Estimates, from a fitted model

# ML-estimated elastic constant C33 [gigapascals]; ML-estimated formation enthalpy [eV per atom]; ML-estimated thermal conductivity [W/(m K)]
La1 Rh2 Zn3 = 180 -0.56 23
Mn3.3Sn0.7 (P63/mmc) = 170 -0.04 5.4
Ba3Ag2 = 31 -0.21 1.8
NdO2 = 230 -3.2 4.6
Ba2.25Ca0.75Ge4 = 73 -0.65 1.2
NiH2 (nickel(II) hydride) (P42/mnm) = 230 0.00 42
CoBr3 = 29 -0.59 1.3
Mn0.03Cd0.97H2O2 (P-3m1) = 49 -1.2 5.4